Formula; Symmetry; Case; Theory; Remark; (1+/0) defect level above the top of the valence band [eV]
In2 O7 Si2; C2/m; silicon self-interstitial (Si_i); ML-HSE06; further charges may be stable; 4.2
MgSiP2; Pna21; S on P's site; ML-HSE06; further charges may be stable; 1.9
Co1 Mg2 O6 Si1; Fm-3m; chlorine on the oxygen site (Cl_O); ML-HSE06; further charges may be stable; 1.6
Ag1 Ga1 O4 Zn2; I-42m; iron on the gallium site (Fe_Ga); ML-r²SCAN with HSE06 band edges; further charges may be stable; 0.7
BiTaO4; Pbca; O vacancy; ML-DD-RSH-CAM; further charges may be stable; 3.8
Mg1 N2 W1; P6_3/mmc; tungsten self-interstitial (W_i); ML-HSE06; further charges may be stable; 1.2
Al4 Ca1 S7; Pmn2_1; lanthanum on the calcium site (La_Ca); ML-r²SCAN with HSE06 band edges; further charges may be stable; 3.6
CaZrV2O8; I-4m2; I on O's site; ML-DD-RSH-CAM; further charges may be stable; 3.2
O9 Te2 V2; Cc; chlorine on the oxygen site (Cl_O); ML-DD-RSH-CAM; further charges may be stable; 1.9
In6 O12 Te1; R-3; tin on the indium site (Sn_In); ML-r²SCAN with HSE06 band edges; further charges may be stable; 2.9
B1 H4 Na1 O4; P2_12_12_1; lithium interstitial defect (Li_i); ML-r²SCAN with HSE06 band edges; further charges may be stable; 6.4
C6H4CsNO3; P2_1/c; fluorine on the oxygen site (F_O); ML-DD-RSH-CAM; further charges may be stable; 2.7
As3 Be2 Ge2 Sb1; P-1; missing antimony atom (v_Sb); ML-DD-RSH-CAM; further charges may be stable; 0.1
S3 Se1 Zn4; P-43m; antisite sulfur on the zinc sublattice (S_Zn); ML-r²SCAN+rVV10 with HSE06 band edges; further charges may be stable; 0.6
Y2O3; Pnma; Zr on Y's site; ML-r²SCAN with HSE06 band edges; further charges may be stable; 4.1
O6 Pb2 Ti1 Zr1; P4mm; chlorine on the oxygen site (Cl_O); ML-r²SCAN with HSE06 band edges; further charges may be stable; 2.9